These calculated values have been blurred a little, so none is exact

bulk 2H-MoS2, diffusion of interstitial Si, 2+ charge state | approximate HSE06 | migration barrier in the (0 0 1) plane: 1.18 eV
zinc-blende GaSb, diffusion of interstitial vanadium, 2+ charge state, unpaired electrons: 3 | approximate r2SCAN | 3D migration energy barrier E_m: 0.72 eV
In2O3 (Ia-3), S migration by the interstitial mechanism, bixbyite, charge +2 | approximate r2SCAN | 3D migration energy barrier E_m: 1.95 eV
rhombohedral LaAlO3, diffusion of interstitial Fe, 3+ charge state, unpaired electrons: 3 | approximate HSE06 | [1 2 -1] migration barrier: 2.28 eV
zinc-blende GaAs, diffusion of interstitial Fe, 1+ charge state, unpaired electrons: 3 | approximate r2SCAN (remark: The search reached its limit of time before it had tried every likely hop, so a lower path is likelier than usual) | 3D migration energy barrier E_m: 0.44 eV
bixbyite Y2O3, Ti–vacancy pair moving on the Y sublattice, 2- charge state | approximate r2SCAN | 3D migration energy barrier E_m: 2.39 eV
garnet Y3Al5O12, diffusion of interstitial Cr, 3+ charge state, unpaired electrons: 3 | approximate r2SCAN | 3D migration energy barrier E_m: 1.06 eV
fcc Au, Ge–vacancy pair moving on the Au sublattice | approximate r2SCAN | 3D migration energy barrier E_m: 0.07 eV